Learned estimates of DFT results (not first-principles results):

| compound | theory | result |
|---|---|---|
| film of orthorhombic CaNb₂O₄ (100) on cubic SrZrO₃ (110) | ML-r²SCAN+rVV10 with HSE06 band edges | valence band offset (CaNb₂O₄ relative to SrZrO₃) 3.81 eV |
| film of rhombohedral ZnTiO₃ (101̄4) on rock-salt LiI (110) | ML-r²SCAN+rVV10 with HSE06 band edges | valence band offset (ZnTiO₃ relative to LiI) -2.09 eV |
| film of orthorhombic RuAs₂ (010) on hexagonal ZnO (0001)B, lattice match 2 | ML-r²SCAN+rVV10 with HSE06 band edges | valence band offset (RuAs₂ relative to ZnO) 1.51 eV |
| P21/m V2O5(001) on Fd-3m Ge(111), fit 3 | ML-r²SCAN+rVV10 with HSE06 band edges | valence band offset (V₂O₅ relative to Ge) -2.36 eV |
| film of tetragonal TeO₂ (100) on rock-salt ZnSe (100) | ML-r²SCAN+rVV10 with HSE06 band edges | valence band offset (TeO₂ relative to ZnSe) -1.80 eV |
| I-42d AgInTe2(001) on R-3m Bi2Se3(0001) | ML-r²SCAN+rVV10 with HSE06 band edges | valence band offset (AgInTe₂ relative to Bi₂Se₃) 0.25 eV |
| film of cubic LaP (100) on tetragonal YPO₄ (110), lattice match 2 | ML-r²SCAN+rVV10 with HSE06 band edges | valence band offset (LaP relative to YPO₄) 4.86 eV |
| film of fluorite CaF₂ (110) on orthorhombic SiSe₂ (110) | ML-r²SCAN+rVV10 with HSE06 band edges | valence band offset (CaF₂ relative to SiSe₂) -2.78 eV |
| film of cubic Li₂Te (110) on monoclinic TaON (111̄) | ML-r²SCAN+rVV10 with HSE06 band edges | valence band offset (Li₂Te relative to TaON) 1.65 eV |
| film of orthorhombic MgSiN₂ (010) on tetragonal MgF₂ (100) | ML-r²SCAN+rVV10 with HSE06 band edges | valence band offset (MgSiN₂ relative to MgF₂) 4.11 eV |
| film of tetragonal BaTiO₃ (100) on orthorhombic SrHfO₃ (010) | ML-r²SCAN+rVV10 with HSE06 band edges | valence band offset (BaTiO₃ relative to SrHfO₃) 0.55 eV |
| film of monoclinic SrGeO₃ (101̄) on monoclinic HfS₃ (001) | ML-r²SCAN+rVV10 with HSE06 band edges | valence band offset (SrGeO₃ relative to HfS₃) -1.63 eV |